Estimates, from a fitted model

# ML-estimated band gap [electronvolts]; ML-estimated bulk modulus [gigapascals]
Al0.09Cd0.95Sb0.05Te0.91, 1.4 41.0
Al3F12Ho, 11.4 87
TiSe0.25S1.75, 0.45 47.9
P63/m Ge1.2Si1.8N4, 4.4 221
Ca6O5S, 5.3 95
Nd2O4Sr, 4.9 108
CsMo2O8Y, 3.8 43.3
HgK2Te2, 1.9 16.8
Ag2Nb4O19Se4, 3.0 55
OB5.76N0.24, 3.2 220
Cs3In7S12, 2.7 25.8
Rb3In0.06Ga0.94P2, 1.4 20.3
Cd0.3Pb0.7Te0.5Se0.35O0.15, 0.8 35.5
Fe0.186Ga0.744O, 2.5 167
LaO3Zn, 3.5 145
FeSb2Se, 0.32 64
Ba2La6MnO12, 3.4 106
MoRe0.01Se1.99, 1.4 45.3
FGaTe, 2.2 32.3
Li2TiMo0.97Te0.03O6, 3.2 94
GeHgSe4Tl2, 1.3 26.6
Pb3Mn2TeO9, 1.7 106
Ag3BiCl2, 1.5 42.5
CuRhS2, 1.0 106